Within ML-r2SCAN, the a-SiO2/a-HfO2 interface with Ga–Na oxide interlayer (cation ratio 50:50) (remark: a learned potential made the glass; this method failed a lab check; the HfO2 is largely crystalline) is found to have a ΔV_T of -0.855 V.
a-Al0.35La0.35Sr0.2Si0.1O1.45 was studied in ML-HSE06 (remark: a learned potential made the glass), where its predicted E_g including tail states equals 5.11 eV.